| Compound | Space group | Case | Functional | Remark | Result |
|---|---|---|---|---|---|
| Al5F9O3 | R-3c, #167 | interstitial F, under the most favorable growth conditions for the defect | ML-r2SCAN with HSE06 band edges | further charges may be stable | formation energy with Fermi level in mid gap 2.1 eV |
| AgLaSe2 | P21/c, #14 | Zr on the La site, under the most favorable growth conditions for the defect | ML-r2SCAN with HSE06 band edges | further charges may be stable | formation energy with Fermi level in mid gap 1.2 eV |
| AsO3Sb | P21/c, #14 | Co on the Sb site | an ML model of the study of a defect (r2SCAN+rVV10, against HSE06's band edges) | further charges may be stable | defect's formation energy in mid-gap, under the growth that favours it 1.5 eV |
| InMoO4(O2) | C2/c | P on O's site, in the growth that favours it most | ML-r2SCAN with HSE06 band edges | further charges may be stable | formation energy with Fermi level in mid gap 6.2 eV |